Surrogate-model predictions

wurtzite ZnO, Ga_Zn-Sn_Zn complex / ML-predicted HSE06 / binding energy (positive if they attract) (Ga_Zn(+1) + Sn_Zn(+1) → Ga_Zn–Sn_Zn(+2)): -0.49 eV
ZB GaAs, As on Ga's site next to Ge on Ga's site / estimated HSE06 / Fermi-level-dependent binding energy at the valence band's top: -0.57 eV
wurtzite GaN in P63mc, C at a Ga site paired with Cu substituting for Ga / estimated HSE06 / binding energy (positive if they attract) (Fermi level at the valence band's top): 0.93 eV
α-Al2O3, Be on the Al sublattice next to a vacancy on the Al sublattice / ML-predicted HSE06 (remark: shallow levels aren't counted) / +3/+2 thermodynamic level (from VBM): 0.02 eV
α-quartz SiO2, F on O's site next to interstitial Na / surrogate HSE06 / binding energy (positive if they attract) (between neutral defects): 4.2 eV
4H-SiC, nearest-neighbor pair of an extra, interstitial H atom and Pt substituting for Si / estimated HSE06 (remark: shallow levels aren't counted) / ε(+1/0) − E_V: 0.7 eV
CaF2 in Fm-3m, Zn on the Ca sublattice adjacent to one Zr atom in place of a host Ca atom / ML-HSE06 / equilibrium binding energy at the conduction band's bottom: 0.34 eV
c-BN, I_N substitution next to substitutional Mg on the B sublattice / ML-predicted HSE06 (remark: shallow levels aren't counted) / E_C − ε(+2/+1): 5.66 eV
HfO2 in Pca21, Cr in interstitial configuration with charge +1, polar orthorhombic / surrogate r2SCAN / activation energy for migration: 2.34 eV
zinc-blende ZnSe, Ti on the Zn site paired with a Zn vacancy with charge 0 / ML-estimated r2SCAN / energy barrier for diffusion (excluding formation): 1.52 eV
Si in Fd-3m, B(i) in charge state 0, diamond-cubic / surrogate r2SCAN / diffusion barrier: 0.71 eV
β-Ga2O3, W_Ga-F_i complex / ML-HSE06 / Fermi-level-dependent binding energy at the conduction band's bottom: 0.27 eV
Hf0.5Zr0.5O2 in hafnia's polar orthorhombic form, with Hf and Zr in alternate (001) planes, Hf vacancy immediately neighbouring La occupying one Hf site / estimated HSE06 / binding energy (positive if they attract) (Fermi level at mid-gap): -0.16 eV
AlN in P63mc, Fe interstitial, q = +3, wurtzite / ML-estimated HSE06 / migration barrier: 2.13 eV
ZrSiO4 in I41/amd, Sr occupying one Si site with C on the Si sublattice as its nearest neighbour / surrogate HSE06 / defect-pair binding energy for C_Si(0) + Sr_Si(-1) → C_Si–Sr_Si(-1): 1.28 eV
rock-salt MgO, Sc replacing a Mg atom beside K replacing a Mg atom / estimated HSE06 / binding energy with pair and constituents neutral: 6 eV
anatase TiO2 in I41/amd, complex of Ta at a Ti site and a Ni_i interstitial / surrogate HSE06 (remark: shallow levels aren't counted) / position of the +2/+1 level above the VBM: 3.15 eV
ZnTe in F-43m, Ta substituting for Zn directly beside an extra Cu atom between lattice sites / estimated HSE06 (remark: shallow levels aren't counted) / location of ε(+2/+1) above the valence band edge: 1.3 eV
GeO2, Fe_Ge–V_Ge pair [-4], rutile / surrogate HSE06 / diffusion barrier: 2.83 eV
monoclinic ZrO2 in P21/c, Ba_Zr-W_Zr complex / surrogate HSE06 / binding energy (positive if they attract) (between neutral defects): 4.46 eV
rhombohedral LaAlO3 in R-3c, complex of the Al vacancy and a Cu atom at an interstitial site / estimated HSE06 (remark: shallow levels aren't counted) / position of the +2/0 level above the VBM: 0.67 eV
rhombohedral YOF, mobile interstitial Sb carrying total charge +5 / surrogate HSE06 / activation energy for migration: 2.99 eV
zinc-blende CdTe, V_Te vacancy beside a Se atom occupying a Te site / ML-HSE06 (remark: shallow levels aren't counted) / transition level above valence band (+2/0): 1.08 eV
beta-Si3N4 in P63/m, single C atom replacing N as a nearest neighbour of one Y atom in place of a host Si atom / ML-estimated HSE06 / binding energy associated with C_N(+1) + Y_Si(+1) + h⁺ → C_N–Y_Si(+3): 1.35 eV